Formula, Space group, Functional, Reflectance at 650 nm [%]
tetragonal MgZr2Pt9, "P4/mmm, no. 123", ML-r2SCAN meta-GGA, 59.0
trigonal Mn2CrNiSe5, "P-3m1, no. 164", ML-r2SCAN+rVV10, 35.7
FeCuRhZn, F-43m, ML-r2SCAN meta-GGA, 57.6
tetragonal Ca2Al4Sb3O2, "I4/mmm, no. 139", ML-r2SCAN meta-GGA, 34.1